These calculated values have been blurred a little, so none is exact

approximate r2SCAN meta-GGA predicts that Rh-vacancy-assisted migration of Rh-site Ti in rhodium has a migration energy (Em) for three-dimensional transport of 1.58 eV.
approximate HSE06 hybrid DFT gives Ta on Hf's site next to Y on Hf's site in monoclinic HfO2 (P21/c) a trap level Et − Ev (2-/-) of 5.3 eV.
approximate HSE06 hybrid DFT predicts that Tiᵢ diffusion in silicon (charge state 0, unpaired electrons: 2) has a migration energy (Em) for three-dimensional transport of 2.11 eV.
approximate r2SCAN meta-GGA predicts that vanadium migration by the interstitial mechanism in Ge (Fd-3m) (diamond-cubic, charge +1, unpaired electrons: 4) has a migration energy (Em) for three-dimensional transport of 0.48 eV.
approximate r2SCAN meta-GGA predicts that Al-vacancy-assisted migration of Al-site B in aluminum nitride (charge state -3) has an Em in the (0 0 1) plane of 2.19 eV.
approximate HSE06 hybrid DFT predicts that the (Al_{Hf} + Sr_{Hf}) complex in monoclinic ordered Hf₀.₅Zr₀.₅O₂ (Pc) (ordered alloy phase) (remark: the host may rearrange around Al_Hf–Sr_Hf(0)) has a complex binding energy for (Al_{Hf}-Sr_{Hf})⁰ from Al_{Hf}⁰ + Sr_{Hf}⁰ (isolated defects minus complex) of 1.47 eV.
approximate HSE06 hybrid DFT gives the (Hf_{Si} + Mg_{Si}) complex in beta-silicon nitride (remark: the host may rearrange around Hf_Si–Mg_Si(+1)) a complex binding energy for (Hf_{Si}-Mg_{Si})⁺ from Hf_{Si}⁰ + Mg_{Si}⁰ + h⁺ (isolated defects minus complex) of 0.51 eV.
approximate HSE06 hybrid DFT predicts that O on S's site next to W on Mo's site in 2H-MoS2 (P63/mmc) has a complex binding energy for (O_{S}-W_{Mo})⁰ from O_{S}⁰ + W_{Mo}⁰ (isolated defects minus complex) of -0.17 eV.